Surrogate-model predictions

h-BN in P63/mmc, Se_N substitutional defect and Al at a site normally held by B side by side
functional: ML-HSE06
Fermi-level-dependent binding energy at the conduction band's bottom: 2.29 eV

monoclinic HfO2 in P21/c, Zr_Hf-H_i pair
functional: ML-estimated HSE06
energy released by the reaction Zr_Hf(0) + H_i(+1) → Zr_Hf–H_i(+1): 0.01 eV